Estimated by a model fitted to DFT

Task: estimate the estimated r2SCAN+rVV10 result for Tl(0001) on YAlO3(100) (orthorhombic perovskite structure) (remark: this method failed a lab check: a work of adhesion's change between two substrates).
Answer: work of separation 0.62 J m⁻²

Q: What does estimated r2SCAN+rVV10 give for tetragonal WB(001) with a hcp Er(10-10) overlayer?
A: The work of separation is 3.77 J m⁻².

Q: What does estimated r2SCAN+rVV10 give for tetragonal LaOF(101) with a cubic K2PtCl6(111) overlayer?
A: The work of separation is 0.6 J m⁻².

Task: estimate the estimated r2SCAN+rVV10 result for Ca(001) on Na2O(111) (antifluorite structure) (remark: this method failed a lab check: a work of adhesion's change between two substrates).
Answer: work of separation 0.42 J m⁻²

Q: What does estimated r2SCAN+rVV10 give for C2/m Ni3Sn4(001) on Fm-3m Ir(100)?
A: The work of separation is 3.99 J m⁻².

Q: What does estimated r2SCAN+rVV10 give for rhombohedral KDyS2(0001) with a FeB-type ZrGe(001) overlayer (remark: this method failed a lab check: work of separation)?
A: The work of separation is 0.62 J m⁻².

Task: estimate the estimated r2SCAN+rVV10 result for monoclinic MoO2(10-1) with a trigonal Sb2Te(0001) overlayer.
Answer: work of separation 0.34 J m⁻²

Q: What does estimated r2SCAN+rVV10 give for Mo(110) on TiAl-ended Ti3AlC(001) (antiperovskite structure) (remark: this method has passed no lab check, and failed one on pairs that react)?
A: The work of separation is 3.86 J m⁻².

Task: estimate the estimated r2SCAN+rVV10 result for C2/m Pt3Si(11-1) on F-43m GaN(111)A (remark: this method failed a lab check: work of separation).
Answer: work of separation 3.48 J m⁻²

Q: What does estimated r2SCAN+rVV10 give for cubic Na2Se(110) with a SiO2(110) (I-42d) overlayer?
A: The work of separation is 1.7 J m⁻².

Task: estimate the estimated r2SCAN+rVV10 result for Fd-3m PrPt2(100) on P21212 Pd7Se4(010).
Answer: work of separation 3.01 J m⁻²

Q: What does estimated r2SCAN+rVV10 give for hexagonal MoSe2(0001) with a monoclinic ZrTe3(001) overlayer (remark: this method failed a lab check: work of separation)?
A: The work of separation is 0.3 J m⁻².

Q: What does estimated r2SCAN+rVV10 give for rhombohedral RbErO2(0001) with a perovskite Ti3AlC(100) overlayer (remark: this method failed a lab check: work of separation)?
A: The work of separation is 0.3 J m⁻².

Q: What does estimated r2SCAN+rVV10 give for spinel ZnCr2O4(100) with a defect chalcopyrite ZnIn2Se4(100) overlayer?
A: The work of separation is 1.32 J m⁻².

Task: estimate the estimated r2SCAN+rVV10 result for tetragonal MgF2(101) with a tetragonal CoSn2(110) overlayer (remark: this method failed a lab check: work of separation).
Answer: work of separation 0.42 J m⁻²

Q: What does estimated r2SCAN+rVV10 give for F-43m LiZnN(110) on F-43m AlAs(110)?
A: The work of separation is 1.15 J m⁻².